# Values estimated by a neural network for possibly hypothetical materials

Ca₂TbCo₃Si₅ in R3 | ML-DFT (r2SCAN) (remark: 4f levels left out) | estimated band gap: 0.00 eV
GaAu on amorphous HfO2 | ML-DFT (r2SCAN) (remark: a learned potential made the glass) | unrelaxed work of separation: 1.02 J/m²
CsBeRhF₆ in C2 | ML-hybrid DFT (HSE06) | estimated band gap: 4.27 eV
Zr2Pd2Co2In5 in Cmm2 | ML-DFT (r2SCAN) | formation energy: -0.38 eV/atom
amorphous B48Si32Li20 oxide | ML-r2SCAN with HSE06's shift (remark: a learned potential made the glass; this method failed a lab check) | estimated Tauc gap: 7.51 eV
Ba₉Sb₂Te₆ in P3̄1m, Te vacancy | ML-hybrid DFT (HSE06) (remark: further charges may be stable) | transition level above valence band (+1/0): 1.42 eV
Sr₂SiNi₈F₂₄ in C2 | ML-r2SCAN+U and HSE06 | static dielectric constant: 6.43
amorphous Ge₄₂S₄₂Si₁₆ | an ML model of a learned potential | density: 3.04 g/cm³
Sc₂Ta₃Co₅B₅ in P6̄2m | ML-DFT (PBEsol) | shear modulus: 149 GPa
amorphous SiO2/HfO2 with an oxide layer of 75% Ac and 25% Y | ML-DFT (r2SCAN) (remark: a learned potential made the glass; this method failed a lab check; the HfO2 is largely crystalline) | threshold shift: -0.562 V
ML MoSSe (Se side down)/Fe (110) | ML-r2SCAN+rVV10 with HSE06 band edges (remark: this method failed a lab check) | electron barrier: 0.91 eV
SrNd2Fe2O7 in I4/mmm, (001) surface | ML-DFT (r2SCAN) (remark: 4f levels left out) | ionization energy: 4.00 eV